compound  symmetry  system  theory  result
Tl2GaSc5Se10  C2/m  -  ML-r2SCAN meta-GGA  lattice contribution to the thermal conductivity at 300 K (directional average, single isotope per element, r2SCAN + BTE) 0.59 W/mK
Zn9Cd2HgS12  Pnnm  at 300 K  ML-r2SCAN meta-GGA  lattice contribution to thermal conductivity in the isotopically pure limit 4.0 W/mK
Al2WO6  P4_2/mnm  at 300 K  ML-r2SCAN meta-GGA  lattice contribution to thermal conductivity in the isotopically pure limit 13.9 W/mK
CaCd2BeO4  I-42m  at 300 K  ML-r2SCAN meta-GGA  lattice contribution to thermal conductivity in the isotopically pure limit 7.5 W/mK
Li8TaNbV3W3O16  P-3m1  -  ML-r2SCAN meta-GGA  lattice contribution to the thermal conductivity at 300 K (directional average, single isotope per element, r2SCAN + BTE) 9.4 W/mK
NaMgZnAlS4  P-42c  at 300 K  ML-r2SCAN+rVV10  lattice contribution to thermal conductivity in the isotopically pure limit 5.3 W/mK
Cu2ZnTiO4  Pc  at 300 K  ML-r2SCAN meta-GGA  lattice contribution to thermal conductivity in the isotopically pure limit 1.60 W/mK
B2AsP  P-4m2  at 300 K  ML-r2SCAN meta-GGA  lattice contribution to thermal conductivity in the isotopically pure limit 323 W/mK